Estimates for ideal, clean interfaces

With ML-predicted r2SCAN+rVV10, we obtain for C2/c Pd5B2(100) on Pbam Bi2Al4O9(010) (remark: this method failed a lab check: work of separation) a work of separation of 0.77 J/m².

Calculations on a tetragonal Ti5Te4(100)/cubic LuMg(110) stack with ML-predicted r2SCAN+rVV10 yield a work of separation of 1.23 J/m².

Calculations on Rh(111) on SrMoO3(110) (cubic perovskite structure) with ML-predicted r2SCAN+rVV10 (remark: this method has passed no lab check, and failed one on pairs that react) yield a work of separation of 2.23 J/m².

With ML-predicted r2SCAN+rVV10, we obtain for a cubic Ti2C(110)/face-centered cubic Au(110) stack a work of separation of 4.43 J/m².

With ML-predicted r2SCAN+rVV10, we obtain for Pm-3m SrMg(110) on P213 PtAl(110) a work of separation of 2.6 J/m².

Calculations on Pm-3n Nb3Pt(100) on F-43m SiC(110) with ML-predicted r2SCAN+rVV10 (remark: this method failed a lab check: work of separation) yield a work of separation of 3.98 J/m².

With ML-predicted r2SCAN+rVV10, we obtain for Pm-3m TlBr(100) on Pmc21 InGaN2(100) [wurtzite (11-20)] a work of separation of 0.71 J/m².

Calculations on a cubic La(100)/monoclinic MoO2(100) stack with ML-predicted r2SCAN+rVV10 yield a work of separation of 3.01 J/m².

Calculations on a cubic SrTiO3(100)/tetragonal Cu2CdSnS4(001) stack with ML-predicted r2SCAN+rVV10 yield a work of separation of 0.84 J/m².

Calculations on a cubic NbC(100)/CsCl-type TbMg(100) stack with ML-predicted r2SCAN+rVV10 yield a work of separation of 2.44 J/m².

With ML-predicted r2SCAN+rVV10, we obtain for an orthorhombic Cr3C2(001)/tetragonal NbRu(110) stack a work of separation of 5.32 J/m².

With ML-predicted r2SCAN+rVV10, we obtain for Pnma TiB(001) on Fm-3m Co2MnGa(100) a work of separation of 4.94 J/m².

With ML-predicted r2SCAN+rVV10, we obtain for P63/mmc Hf(0001) on Pm-3m VIr3(100) a work of separation of 6.4 J/m².

With ML-predicted r2SCAN+rVV10, we obtain for a cubic Laves phase PrMg2(111)/hexagonal YSi2(10-11) stack a work of separation of 2.03 J/m².

With ML-predicted r2SCAN+rVV10, we obtain for a tetragonal TiSb2(112)/orthorhombic FeP2(010) stack (remark: this method failed a lab check: work of separation) a work of separation of 1.99 J/m².

Calculations on a γ-Ni(111)/hexagonal WSe2(0001) stack with ML-predicted r2SCAN+rVV10 (remark: this method failed a lab check: work of separation) yield a work of separation of 1.23 J/m².